Machine-learning estimates, not calculations

compound  symmetry  system  functional  result
GaN  P63mc  mobile interstitial Ti with charge +4, wurtzite  estimated r2SCAN  hopping barrier for long-range diffusion 1.73 eV
Y2O3  Ia-3  Mn migration by the interstitial mechanism, bixbyite, charge +4  surrogate r2SCAN  hopping barrier for long-range diffusion 1.52 eV
SiC  -  mobile interstitial P carrying total charge +2, 3C  estimated r2SCAN  migration energy 2.14 eV
zinc-blende ZnSe  -  mobile interstitial Hf in the +4 charge state  ML-estimated r2SCAN  migration barrier 1.65 eV
CaF2  Fm-3m  +1 state of K atom at an interstitial site, fluorite-type  estimated r2SCAN  diffusion barrier 1.45 eV
Ga2O3  -  interstitial Co atom carrying total charge 0, β-phase  surrogate r2SCAN  long-range migration barrier 0.11 eV
LiTaO3  R3c  interstitial Mn diffusion, rhombohedral, charge 0  estimated HSE06  long-range migration barrier 0.87 eV
InP  F-43m  carbon migration by the vacancy mechanism, zinc-blende, on P's site, paired with a vacancy of P, charge 0  surrogate r2SCAN  migration barrier 2.22 eV